Approximate values from a learned model for materials that may not exist (not simulated directly):

With ML-r²SCAN, we obtain for SrAg11Cu [C2/m] a vF,rms of 9.4 ×10⁵ m/s. Calculations on orthorhombic Pt₉Cu₄Hf₃La₃ [Cmcm] with ML-r²SCAN yield a vF,rms of 3.57 ×10⁵ m/s. With ML-r²SCAN, we obtain for trigonal ordered Zr₀.₅Ti₁.₅CS [P3m1] a vF,rms of 4.20 ×10⁵ m/s. Calculations on MnRu4Al3 [Pmmm] with ML-r²SCAN yield a vF,rms of 3.89 ×10⁵ m/s. With ML-r²SCAN, we obtain for orthorhombic RuMg₃ [Pnma] a vF,rms of 3.93 ×10⁵ m/s. Calculations on Mg4Mn2In3C3 [Im-3m] with ML-r²SCAN yield a vF,rms of 5.08 ×10⁵ m/s. With ML-r²SCAN, we obtain for Au2CuGaAl4 [I-4] a vF,rms of 9.5 ×10⁵ m/s. Calculations on hexagonal ordered Hf₀.₅Zr₀.₅Au₃ [P6₃/mmc] with ML-r²SCAN yield a vF,rms of 5.37 ×10⁵ m/s. Calculations on hexagonal PdCu₆Se₂ [P-62m] with ML-r²SCAN yield a vF,rms of 4.75 ×10⁵ m/s. Calculations on monoclinic Rh₂ErB₂ [C2/c] with ML-r²SCAN yield a vF,rms of 4.44 ×10⁵ m/s. With ML-r²SCAN, we obtain for hexagonal Mn₃CrB₂ [P6/mmm] a vF,rms of 3.41 ×10⁵ m/s. Calculations on orthorhombic ZnO₄W₃ [Pmmm] with ML-r²SCAN yield a vF,rms of 5.57 ×10⁵ m/s. Calculations on cubic Au₂₁Ga₃Y₂Li₆ [Im-3m] with ML-r²SCAN yield a vF,rms of 6.98 ×10⁵ m/s. Calculations on monoclinic W₅V₂ [C2/m] with ML-r²SCAN yield a vF,rms of 7.43 ×10⁵ m/s. With ML-r²SCAN, we obtain for orthorhombic Pd₁₂FeAl₇Ti₃Ba₂ [Amm2] a vF,rms of 2.84 ×10⁵ m/s. With ML-r2SCAN+rVV10, we obtain for La4ZrN4 [R-3m] a vF,rms of 4.57 ×10⁵ m/s. Calculations on rhombohedral Ga₄Mg₂La₃ [R-3m] with ML-r²SCAN yield a vF,rms of 3.76 ×10⁵ m/s. With ML-r²SCAN, we obtain for Pd3TiZr8 [R3m] a vF,rms of 2.24 ×10⁵ m/s. With ML-r²SCAN, we obtain for tetragonal In₃RuMg₄ [P4/mmm] a vF,rms of 9.5 ×10⁵ m/s. Calculations on tetragonal Pd₃Cu₂CoAl₂Hf₄ [P4/mmm] with ML-r²SCAN yield a vF,rms of 3.74 ×10⁵ m/s. With ML-r²SCAN, we obtain for La2NiMo2 [P-6] a vF,rms of 3.17 ×10⁵ m/s. With ML-r²SCAN, we obtain for Sc3Co [P63/mcm] a vF,rms of 1.72 ×10⁵ m/s. Calculations on orthorhombic Mn₂Ca₇Te₂ [Imm2] with ML-r²SCAN yield a vF,rms of 1.90 ×10⁵ m/s. With ML-r²SCAN, we obtain for Ca4Ga7Ir4Pt4 [P-3m1] a vF,rms of 5.42 ×10⁵ m/s.